Estimated by a model fitted to DFT

orthorhombic NiGe(001) grown on rhombohedral B(01$\bar{1}$2) by ML-predicted r2SCAN+rVV10 (remark: this method failed a lab check: work of separation) => ideal work of separation (W$_{sep}$) 2.67 J/m²
cubic BaSnO$_{3}$(110) grown on cubic NbFeSb(100) by ML-predicted r2SCAN+rVV10 => ideal work of separation (W$_{sep}$) 2.42 J/m²
cubic NdSe(100) grown on orthorhombic ZrGe$_{2}$(010) by ML-predicted r2SCAN+rVV10 => ideal work of separation (W$_{sep}$) 2.01 J/m²
cubic Rh(111) grown on rhombohedral Ti$_{5}$Al$_{2}$C$_{3}$(0001) by ML-predicted r2SCAN+rVV10 => ideal work of separation (W$_{sep}$) 5.97 J/m²
I41/amd Mo2N(100) on Pm-3m MgPd(110) by ML-predicted r2SCAN+rVV10 => ideal work of separation (W$_{sep}$) 2.57 J/m²
tetragonal HfO$_{2}$(001) grown on tetragonal Sr$_{4}$P$_{2}$O(001) by ML-predicted r2SCAN+rVV10 => ideal work of separation (W$_{sep}$) 1.34 J/m²
tetragonal Nb$_{3}$B$_{2}$(100) grown on orthorhombic ZrPtGe(001) by ML-predicted r2SCAN+rVV10 => ideal work of separation (W$_{sep}$) 3.89 J/m²
rhombohedral Y$_{2}$C(0001) grown on cubic Fe(111) by ML-predicted r2SCAN+rVV10 => ideal work of separation (W$_{sep}$) 2.74 J/m²
I4/mmm MoSi2(101) on I4/mmm TaNi2(110) by ML-predicted r2SCAN+rVV10 => ideal work of separation (W$_{sep}$) 4.35 J/m²
tetragonal TaRu(101) grown on cubic YB$_{12}$(110) by ML-predicted r2SCAN+rVV10 => ideal work of separation (W$_{sep}$) 5.16 J/m²
P63/mmc V2AlC(0001) on Fd-3m NdMg2(111) by ML-predicted r2SCAN+rVV10 => ideal work of separation (W$_{sep}$) 2.98 J/m²
TiO$_{2}$(100) (P4$_{2}$/mnm) grown on cubic BaS(100) by ML-predicted r2SCAN+rVV10 => ideal work of separation (W$_{sep}$) 0.64 J/m²